A fitted model's guesses

[ML-r²SCAN+rVV10] germanium monosulfide (R3m), neutral sulfur vacancy (VS), S-rich: formation energy E_f = 2.28 eV
[ML-r2SCAN] NdPt₂B₂C (I4/mmm), neutral platinum vacancy (VPt), Pt-rich: formation energy E_f = 1.77 eV
[ML-r2SCAN] C11H13N5 (P-1), neutral N vacancy, N-rich: formation energy E_f = 1.05 eV
[ML-r2SCAN] GaFeO₃ (R32), neutral oxygen vacancy (VO), O-rich: formation energy E_f = 4.38 eV
[ML-r2SCAN] BaLa₆BiO₈ (F4̄3m), neutral oxygen vacancy (VO), O-rich: formation energy E_f = 6.57 eV
[ML-r2SCAN] Zr2Nb3O10 (Pna21), neutral O vacancy, O-rich: formation energy E_f = 5.75 eV
[ML-r2SCAN] W₃Pd₂ (P4/mbm), neutral tungsten vacancy (VW), W-rich: formation energy E_f = 1.97 eV
[ML-r2SCAN] NaCuTe (P4/nmm), neutral copper vacancy (VCu), Cu-rich: formation energy E_f = -0.40 eV
[ML-r2SCAN] Nd2Ir2O7 (Cmc21), neutral O vacancy, O-rich: formation energy E_f = 3.14 eV
[ML-r2SCAN] B₂MoO₆ (Pca2₁), neutral molybdenum vacancy (VMo), Mo-rich: formation energy E_f = 12.93 eV
[ML-r2SCAN] K₂Cu₂O₃ (I4₁/amd), neutral oxygen vacancy (VO), O-rich: formation energy E_f = 2.81 eV
[ML-r²SCAN+U] LaNiO2 (P4/mmm), neutral La vacancy, La-rich: formation energy E_f = 5.10 eV
[ML-r2SCAN] rhombohedral nickel carbide, neutral carbon vacancy (VC), C-rich: formation energy E_f = 0.13 eV
[ML-r2SCAN] nickel cobalt sulfide (Fd3̄m), neutral cobalt vacancy (VCo), Co-rich: formation energy E_f = 2.85 eV
[ML-r2SCAN] CsTa₂WS₆ (P6₃/mcm), neutral sulfur vacancy (VS), S-rich: formation energy E_f = 3.64 eV
[ML-r2SCAN] Ga₂Co₆Te₆PdSe₁₂ (P3m1), neutral cobalt vacancy (VCo), Co-rich: formation energy E_f = 1.08 eV
[ML-r2SCAN] La2YBi3N6 (Pca21), neutral N vacancy, N-rich: formation energy E_f = 0.33 eV
[ML-r2SCAN] Tl₃GeO₇ (P1̄), neutral oxygen vacancy (VO), O-rich: formation energy E_f = -0.08 eV
[ML-r2SCAN] FeGa3O6 (Ia-3), neutral O vacancy, O-rich: formation energy E_f = 4.59 eV
[ML-r2SCAN] Sr2CuZn2P3 (P63/mmc), neutral P vacancy, P-rich: formation energy E_f = 3.46 eV
[ML-r2SCAN] BaRuGe₃ (I4mm), neutral germanium vacancy (VGe), Ge-rich: formation energy E_f = 1.57 eV
[ML-r2SCAN] Nb₂Pt (C2/m), neutral niobium vacancy (VNb), Nb-rich: formation energy E_f = 2.36 eV
[ML-r2SCAN] Ca₈MgIn₃Ta₄O₂₄ (Pm3̄m), neutral oxygen vacancy (VO), O-rich: formation energy E_f = -0.08 eV
[ML-r2SCAN] Sr6La9Mg5Ir40 (I4), neutral La vacancy, La-rich: formation energy E_f = 4.75 eV